Values estimated by a neural network for materials that may not exist (not first-principles results).

According to ML-r2SCAN+U, the (010) surface of BaFe2(P2O7)F2 [Pmmn] (from the bulk band edges) has a VBM depth below vacuum of 5.10 eV.

According to ML-r²SCAN, AgPdF3 [P2_1/m] has a valence-band hole effective mass of 2.23 m_0.

At the ML-r²SCAN level, crystalline BiN/amorphous HfSiO4 (remark: a learned potential made the glass) shows an unrelaxed work of adhesion of 0.74 J m-2.

According to ML-r²SCAN, Y3Tl [Fm-3m] has an E_form of -0.21 eV per atom.

According to ML-r2SCAN with HSE06 band edges, H-terminated diamond (100) covered by ErAu2 (remark: this method failed a lab check; 4f levels left out) has a Schottky barrier to the conduction band of 4.43 eV.

At the ML-r²SCAN level, crystalline MoZrC2/amorphous HfO2, interfacial oxygen 2 nm⁻² (remark: a learned potential made the glass; this method failed a lab check) shows a WF_eff of 3.88 eV.

At the ML-r2SCAN+rVV10 level, K9MgCu5PbS10 [I-42m] shows an ε_s of 7.8.

At the ML-r²SCAN level, Y3Pt2Au(110) [Cmmm] shows a surface energy of 1.18 J m-2.

At the ML-r²SCAN level, Pr3NdZn3Ga9Fe2Ni6 [Imm2] shows a bulk modulus B_0 of 105 GPa.

According to ML-RPBE, NbV2Pt9(103) [P4/mmm] has an E_ad of O using RPBE of -0.89 eV.

According to ML-HSE, Rb3LiMn2ScF11(10-1) [C2/m] (from the bulk band edges) has a VBM depth below vacuum of 5.75 eV.

According to ML-r2SCAN+D3, non-crystalline Si13Sb20Se67 (remark: a learned potential made the glass) has a ΔE_f of -0.25 eV per atom.

At the ML-r2SCAN+rVV10 level, amorphous Si91B9 oxynitride with 10% N (remark: a learned potential made the glass) shows an energy of formation of -2.70 eV per atom.

At the ML-r2SCAN+rVV10 level, Cs3KAu2Sb2 [Pm] shows an effective mass of electrons of 0.41 m_0.

At the ML-r²SCAN level, Zr2Co(112) [I4/mcm] shows a workfunction of 3.52 eV.

According to ML-r²SCAN, ZnZrTeO6 [P-31c] has an E_form of -1.99 eV per atom.